ML estimates for known or invented materials:

When Sc2HfSiO4(AsO4)2 [Imma] is calculated with ML-DFT-r2SCAN, the bulk modulus B is 182 GPa.